Estimated by a model fitted to DFT

diamond-cubic germanium, boron-nitrogen pair (B_Ge–N_i) | ML-HSE06 | binding energy (positive if they attract) (B_Ge(-1) + N_i(+1) → B_Ge–N_i(0)) 1.07 eV
alpha-quartz silica in P3221, magnesium-copper pair (Mg_Si–Cu_i) | ML-estimated HSE06 | binding energy (positive if they attract) (Mg_Si(0) + Cu_i(+2) → Mg_Si–Cu_i(+2)) 1.98 eV
hexagonal gallium nitride, gallium-gallium pair (Ga_i–Ga_i) | surrogate HSE06 | binding energy (positive if they attract) (Ga_i(+2) + Ga_i(+2) → Ga_i–Ga_i(+4)) -1.01 eV
4H-SiC in P63mc, In on Si's site next to interstitial Mn | ML-estimated HSE06 (remark: shallow levels aren't counted) | transition level above valence band (+2/+1) 0.49 eV
IGZO (InGaZnO4) in P2/m, gallium-hafnium pair (Ga_Zn–Hf_Ga), modeled as an ordered alloy | surrogate HSE06 | binding energy (positive if they attract) (Fermi level at the conduction band's bottom) -0.28 eV
monoclinic zirconia in P21/c, indium-selenium pair (In_Zr–Se_O) | surrogate HSE06 | binding energy (positive if they attract) (In_Zr(-1) + Se_O(+4) → In_Zr–Se_O(+3)) 1.5 eV
monoclinic hafnium oxide, fluorine-lanthanum pair (F_O–La_Hf) | estimated HSE06 | binding energy (positive if they attract) (F_O(+1) + La_Hf(0) → F_O–La_Hf(+1)) 0.33 eV
β-gallium oxide in C2/m, fluorine-cobalt pair (F_O–Co_i) | ML-HSE06 | binding energy (positive if they attract) (Fermi level at the conduction band's bottom) -0.27 eV
sinoite (disilicon dinitride oxide), potassium-sodium pair (K_Si–Na_i) | surrogate HSE06 | binding energy (positive if they attract) (K_Si(-1) + Na_i(+1) → K_Si–Na_i(0)) 1.83 eV
silicon-I, germanium-platinum pair (Ge_Si–Pt_Si) | ML-estimated HSE06 | binding energy (positive if they attract) (Ge_Si(0) + Pt_Si(+2) → Ge_Si–Pt_Si(+2)) 0.01 eV
B1 magnesium oxide, carbon-fluorine pair (C_O–F_i) | ML-estimated HSE06 (remark: shallow levels aren't counted) | transition level below conduction band (+3/+1) 4.49 eV
zincblende cadmium telluride in F-43m, phosphorus-iron pair (P_Cd–Fe_i) | estimated HSE06 | binding energy (positive if they attract) (P_Cd(-1) + Fe_i(0) → P_Cd–Fe_i(-1)) 0.59 eV
zincblende SiGe in F-43m, bismuth-phosphorus pair (Bi_Ge–P_Ge), modeled as an ordered alloy | ML-HSE06 | binding energy (positive if they attract) (Bi_Ge(+1) + P_Ge(+1) + 2 e⁻ → Bi_Ge–P_Ge(0)) 0.19 eV
ceria (CeO2), aluminum-silicon pair (Al_Ce–Si_Ce) | estimated HSE06 | binding energy (positive if they attract) (Al_Ce(0) + Si_Ce(0) → Al_Ce–Si_Ce(0)) 0.58 eV
2H-aluminum nitride, molybdenum-tungsten pair (Mo_Al–W_Al) | ML-predicted HSE06 | binding energy (positive if they attract) (Mo_Al(-1) + W_Al(0) → Mo_Al–W_Al(-1)) 1.11 eV
zincblende gallium arsenide, zirconium-lithium pair (Zr_Ga–Li_i) | estimated HSE06 | binding energy (positive if they attract) (between neutral defects) 0.01 eV
fluorite-type calcium fluoride, platinum hopping between interstitial positions, 2+ charge state | ML-estimated HSE06 | migration barrier 2.12 eV
β-Si3N4 in P63/m, As on N's site next to O on N's site | ML-HSE06 (remark: shallow levels aren't counted) | transition level above valence band (+1/-1) 3.7 eV
carbon (C) in Fd-3m, indium-fluorine pair (In_C–F_i) | estimated HSE06 (remark: shallow levels aren't counted) | transition level above valence band (0/-1) 1.94 eV
θ-alumina, vacancy-assisted diffusion of substitutional iron on aluminum sites, 2- charge state | surrogate HSE06 | migration barrier 2.76 eV
ordered ferroelectric HZO, cadmium hopping between interstitial positions, neutral charge state | ML-r2SCAN | migration barrier 1.37 eV
zinc-blende GaP in F-43m, Be on Ga's site next to interstitial C | ML-estimated HSE06 (remark: shallow levels aren't counted) | transition level below conduction band (-1/-2) 0.13 eV
cubic Y2O3 in Ia-3, interstitial N next to interstitial Ni | ML-predicted HSE06 (remark: shallow levels aren't counted) | transition level above valence band (+1/0) 2.41 eV
bixbyite In2O3 in Ia-3, Te on O's site next to Ti on In's site | ML-predicted HSE06 | binding energy (positive if they attract) (Te_O(0) + Ti_In(+1) → Te_O–Ti_In(+1)) 0.38 eV